Formula  Space group  Theory  Estimated band gap Eg [eV]
Ca3ZnO4  #152  ML-DFT (r2SCAN)  3.21